Approximate values: calculated results with some random noise added.

The approximate r2SCAN meta-GGA prediction for the migration energy (E_m) for three-dimensional transport of diffusion of interstitial H in BAs (#216, zinc-blende, singly positive) is about 0.54 eV.
In the case of N migration by the vacancy mechanism in ZnS (F-43m, zinc-blende, on S's site, paired with a vacancy of S, charge -1) (remark: The lowest form's or the saddle's largest moves, in the smaller cell and then in HSE06, add up to over 0.8 Å, so HSE06's value is less sure), the migration energy (E_m) for three-dimensional transport from approximate HSE06 hybrid DFT is about 3.12 eV.
Applied to diffusion of Sc-site Ga via Sc vacancies in Sc2O3 (#206, bixbyite, triply negative), approximate r2SCAN meta-GGA gives the migration energy (E_m) for three-dimensional transport as about 2.55 eV.
Q: What is the approximate HSE06 hybrid DFT E_mig within the (0 0 1) plane for diffusion of interstitial vanadium in SnO (#129, tetragonal, triply positive) (remark: The search reached its limit of time before it had tried every likely hop, so a lower path is likelier than usual; r2SCAN's barrier changed by +0.93 eV from the smaller supercell to the larger, so it may not be converged in the cell's size; The lowest form's or the saddle's largest moves, in the smaller cell and then in HSE06, add up to over 0.8 Å, so HSE06's value is less sure)? A: 1.22 eV.
With the approximate r2SCAN meta-GGA functional, the E_mig within the (0 0 1) plane for diffusion of interstitial Zr in WSe2 (#194, bulk 2H, doubly positive, unpaired electrons: 2) (remark: r2SCAN's barrier changed by -0.15 eV from the smaller supercell to the larger, so it may not be converged in the cell's size) works out to about 0.6 eV.
For reference, the approximate r2SCAN meta-GGA migration energy (E_m) for three-dimensional transport for B migration by the vacancy mechanism in Y2O3 (Ia-3, bixbyite, on Y's site, paired with a vacancy of Y, charge -3) is about 2.3 eV.
